Machine-learning estimates, not calculations

[ML-r2SCAN+rVV10] tetragonal BaSrTi2O6(110) [perovskite (100)] with a fcc Cu(100) overlayer (remark: this method failed a lab check: work of separation): work of separation per unit area = 1.42 J/m²